Estimated by a model fitted to DFT

formula & space group & case & method & remark & result \\
\hline
monoclinic HfO2 & P21/c & Cd on the Hf site next to Na at a Hf site & surrogate HSE06 & shallow levels aren't counted & +1/0 charge-state transition energy above the VBM 0.6 eV \\
rock-salt MgO & - & nickel atom at an interstitial site beside an extra, interstitial sodium atom & ML-estimated HSE06 & - & binding energy when E_F lies at the conduction band's bottom 0.26 eV \\
4H-SiC & - & single Ta atom replacing Si next to the Al_Si substitutional defect & ML-HSE06 & - & binding energy (positive if they attract) (between neutral defects) 2.74 eV \\
monoclinic ZrO2 & P21/c & C occupying one Zr site immediately neighbouring one S atom in place of a host O atom & ML-estimated HSE06 & - & pair binding energy (C_Zr(0) + S_O(0) → C_Zr–S_O(0)) 2.32 eV \\
θ-Al2O3 & - & +1 state of the F interstitial & ML-estimated r2SCAN & - & long-range migration barrier 1.29 eV \\
silicon & - & Ba substituting for Si next to the S-on-Si substitution & ML-HSE06 & shallow levels aren't counted & +2/+1 charge-state transition energy above the VBM 0.19 eV \\
HfZrO4 & Pc & Be occupying one Zr site next to one Lu atom in place of a host Hf atom, an ordered alloy & ML-estimated HSE06 & shallow levels aren't counted & E(+1/0) − E_VBM 0.85 eV \\
alpha-quartz SiO2 & P3221 & nearest-neighbour configuration of the Y-on-Si substitution and N at a site normally held by O & ML-HSE06 & shallow levels aren't counted & ε(-1/-2) − E_V 5.33 eV \\
wurtzite GaN & - & gallium substituting for nitrogen next to interstitial beryllium & ML-HSE06 & - & stabilization energy of the pair in Ga_N(0) + Be_i(+2) → Ga_N–Be_i(+2) 0.63 eV \\
hexagonal La2O3 & - & Cu at an interstitial site paired with one Mn atom in an interstitial position at nearest-neighbour distance & ML-HSE06 & shallow levels aren't counted & transition level above valence band (+4/+3) 2.01 eV \\